junction between In<sub>0.25</sub>Ga<sub>0.75</sub>As and AlAs grown on Ge(110) | ML-HSE06 + SOC (remark: this method failed a lab check) | hole barrier from the first layer into the second 0.71 eV
CoCr<sub>2</sub>O<sub>4</sub> (Fd-3m, no. 227) | ML-r2SCAN+U (remark: without LO-TO splitting) | top optical phonon 679 cm⁻¹
Ag (Fm-3m), dilute Al solute | ML-r2SCAN | heat of solution from its element -0.16 eV
Ca<sub>2</sub>MnTl<sub>6</sub>Se<sub>6</sub> (P6<sub>3</sub>, no. 173) | ML-HSE06 | predicted band gap 1.39 eV
junction between Si<sub>0.125</sub>Ge<sub>0.875</sub> and In<sub>0.625</sub>Al<sub>0.375</sub>As<sub>0.625</sub>P<sub>0.375</sub> grown on InSb(001) | ML-HSE06 + SOC (remark: this method failed a lab check) | hole barrier from the first layer into the second 0.77 eV
Se14H14B2O2S (P-1) | ML-r2SCAN+rVV10 | hole mass 4.2 m_e
Ca<sub>3</sub>Zn<sub>2</sub>Sn<sub>2</sub>As<sub>2</sub>I<sub>10</sub> (Pa-3, no. 205) | ML-r2SCAN+rVV10 | hole mass 2.10 m_e
Hf dissolved in Al at 800 K | ML-r2SCAN | free energy of segregation to grain boundaries -0.32 eV
crystalline MoScC2 on amorphous HfO2 with 7 O/nm² between them | ML-r2SCAN (remark: a learned potential made the glass) | unrelaxed work of separation 3.12 J/m²
Li<sub>2</sub>CdGeTe<sub>4</sub> (Cm, no. 8) | ML-r2SCAN+rVV10 | bulk modulus 26.7 GPa
Bi<sub>4</sub>Te<sub>5</sub>Se (Cm, no. 8) | ML-r2SCAN+rVV10 | bulk modulus 28.8 GPa
Sr<sub>2</sub>BiGaSe<sub>5</sub> (Cmc2<sub>1</sub>, no. 36) | ML-r2SCAN+rVV10 | hole mass 0.76 m_e
Cr4Si3GeO14 (Ama2) | ML-r2SCAN | predicted band gap 2.45 eV
GdSi in contact with 4H-SiC(0001) | ML-r2SCAN | interface energy 1.94 J/m²
LaInSe (P4/nmm, no. 129) | ML-r2SCAN+rVV10 | predicted band gap 0.00 eV
As(0001)/1L SnSe junction | ML-r2SCAN+rVV10 | unrelaxed work of separation 0.37 J/m²
ZnScGaS4 (I-4), (100) surface, from the bulk band edges | ML-r2SCAN | ionization potential 7.13 eV
Ti<sub>5</sub>WIr<sub>6</sub> (Immm, no. 71) | ML-r2SCAN | shear modulus 117 GPa
TiC(100)/1L h-BN junction | ML-r2SCAN+rVV10 with HSE06 band edges (remark: this method failed a lab check) | electron barrier 3.08 eV
junction between Si<sub>0.96875</sub>Ge<sub>0.03125</sub> and ZnSe<sub>0.6875</sub>Te<sub>0.3125</sub> grown on Si<sub>0.5</sub>Ge<sub>0.5</sub>(001) | ML-HSE06 + SOC (remark: this method failed a lab check) | hole barrier from the first layer into the second 0.11 eV
Ti<sub>3</sub>Cu<sub>4</sub> in contact with InGaP<sub>2</sub>(001) | ML-r2SCAN | interface energy -0.85 J/m²
UNa2Fr3HI8 (C2/m, No. 12) | ML-r2SCAN | energy of formation -1.43 eV per atom
Ba<sub>3</sub>Rh(BO<sub>3</sub>)<sub>3</sub> (R-3, no. 148) | ML-r2SCANh (remark: without LO-TO splitting) | top optical phonon 1329 cm⁻¹
2L-V<sub>2</sub>S<sub>3</sub> | ML-r2SCAN+rVV10 (remark: this method failed a lab check) | work of separation 0.356 J/m²
2L-SrB<sub>2</sub>Se<sub>6</sub> | ML-r2SCAN+rVV10 (remark: this method failed a lab check) | work of separation 0.353 J/m²
LaAgSnTe<sub>3</sub> (Cmcm, no. 63) | ML-r2SCAN+rVV10 | mean electron mass 0.44 electron masses
Rb<sub>2</sub>BO<sub>3</sub>(20-21) slab (P6<sub>3</sub>/mmc, no. 194), from the bulk band edges | ML-r2SCAN | ionization potential 3.92 eV
P2<sub>1</sub>/c GeS<sub>2</sub>(001)/P-4m2 AlInP<sub>2</sub>(112) [zincblende (110)] heterointerface | ML-r2SCAN+rVV10 with HSE06 band edges | valence offset (film less substrate) -1.41 eV
Ti<sub>4</sub>SiNi<sub>2</sub>Ir<sub>8</sub> (P3m1, no. 156) | ML-r2SCAN | predicted band gap 0.00 eV
amorphous Al<sub>37.8</sub>Ta<sub>1.6</sub>O<sub>60.6</sub> | ML-r2SCAN+rVV10 (remark: a learned potential made the glass) | density 3.50 g/cm³
amorphous Y<sub>31.9</sub>Al<sub>15.7</sub>O<sub>14.1</sub>N<sub>38.2</sub> | ML-r2SCAN with HSE06's shift (remark: a learned potential made the glass; this method failed a lab check) | predicted Tauc gap 3.11 eV
Fe<sub>2</sub>Ta<sub>3</sub>Si(110) slab (Cmmm, no. 65) | ML-RPBE | adsorption energy of OH by RPBE -1.45 eV